Estimated by a model fitted to DFT

ML-estimated r2SCAN+rVV10 predicts that HoTl(110)/Au(111) has a work of separation of 2.5 J/m².

ML-estimated r2SCAN+rVV10 gives Nb3Au(100)/ZrS3(001) (remark: this method failed a lab check: work of separation) a work of separation of 2.3 J/m².